Machine-learning estimates, not calculations

Within ML-estimated r2SCAN+rVV10, cubic GaN(110)/orthorhombic BaSiN2(010) is found to have a W_sep of 0.82 J/m2.
Within ML-estimated r2SCAN+rVV10, I4/mmm In(001) on Fd-3m NdPt2(110) is found to have a W_sep of 2.48 J/m2.